A fitted model's guesses for materials that may not exist (not calculations):

Ag2 K1 Na1 Se2(20$\bar{2}$1) slab [P$\bar{3}$m1, #164] by ML-r2SCAN+rVV10 → ionization potential 3.94 eV
P2 Se6 Zr1(121) slab [P4$_2$/m, #84] by ML-r2SCAN+rVV10 → ionization potential 5.87 eV
Au4 Br7 Ca8 I21(010) slab [P$\bar{1}$, #2] by ML-r2SCAN+rVV10 → ionization potential 6.51 eV
Zn3P2 [Ia-3], (110) surface by ML-DFT (r2SCAN) → ionization potential 4.78 eV
Ag15Mg4Al7Sn4O30 [C2], (001) surface by ML-DFT (r2SCAN) → ionization potential 4.05 eV
H$_{23}$C$_{17}$N$_5$O$_3$(111) slab [I4/mmm, #139] by ML-r2SCAN+rVV10 → ionization potential 5.18 eV
Ag3 Sc1 Se3(0001) slab [R$\bar{3}$, #148] by ML-DFT (r2SCAN) → ionization potential 5.62 eV
Rb2Mg5P4 [Cmcm], (130) surface by ML-DFT (r2SCAN) → ionization potential 3.33 eV